{"formula": "Sc2TiZn", "sg": "Pmmm", "xc": "ML-DFT-r2SCAN", "intensity reflection coefficient at 650 nm [%]": 53}
{"formula": "La₅RuCd₂ intermetallic", "sg": "P6̄, No. 174", "xc": "ML-DFT-r2SCAN", "intensity reflection coefficient at 650 nm [%]": 60}
{"formula": "CoTcNi₁₀Pd₈ intermetallic", "sg": "P1, No. 1", "xc": "ML-DFT-r2SCAN", "intensity reflection coefficient at 650 nm [%]": 72}
{"formula": "NiCoIr intermetallic", "sg": "Imm2, No. 44", "xc": "ML-DFT-r2SCAN", "intensity reflection coefficient at 650 nm [%]": 70}
{"formula": "CaTiCo4P4", "sg": "Imm2", "xc": "ML-DFT-r2SCAN", "intensity reflection coefficient at 650 nm [%]": 50}
{"formula": "copper germanide Cu₅Ge", "sg": "C2/m, No. 12", "xc": "ML-DFT-r2SCAN", "intensity reflection coefficient at 650 nm [%]": 73}
{"formula": "Pt₂SnAg₂TiCa₂", "sg": "R3m, No. 160", "xc": "ML-DFT-r2SCAN", "intensity reflection coefficient at 650 nm [%]": 52}
{"formula": "Pt₂La₃O₂P₃", "sg": "I4/mmm, No. 139", "xc": "ML-DFT-r2SCAN", "intensity reflection coefficient at 650 nm [%]": 29}